PtNa2N2 (P-3m1, no. 164) by ML-r2SCAN+rVV10 => mean lattice thermal conductivity with one isotope of each element at 300 K by the Boltzmann equation in r2SCAN 17.8 W/(m K)
GdLa17O24Cl6 (Pmna, no. 53) by ML-HSE06 => estimated band gap 4.71 eV
orthorhombic Mo2C (101)/hexagonal SrAs (10-10) interface by ML-r2SCAN+rVV10 with HSE06 band edges (remark: this method failed a lab check) => electron barrier -0.10 eV
GaAs0.5Sb0.5/In0.875Ga0.125P heterojunction on GaAs(001) by ML-HSE06 + SOC (remark: this method failed a lab check) => hole barrier from the first layer into the second 0.96 eV
Cu alloyed with Mg (T = 600 K) by ML-r²SCAN => free energy of segregation to grain boundaries -0.46 eV
As in Au at 400 K by ML-r²SCAN => free energy of segregation to grain boundaries -0.42 eV
amorphous Ga0.5Ta0.5O1.71N0.19 on InGaAs2 by ML-r2SCAN with hybrid band edges (remark: a learned potential made the glass; this method failed a lab check) => electron barrier 2.07 eV
Ga2Co3Ti2 (R-3m, no. 166) by ML-r²SCAN => plasma frequency 2.71 eV